an In0.125Ga0.875As0.625P0.375/Cd0.125Mg0.875S heterostructure, strained to GaAs (001) was studied in ML-HSE06 with spin–orbit coupling, where its estimated energy gap of In0.125Ga0.875As0.625P0.375 equals 1.51 eV.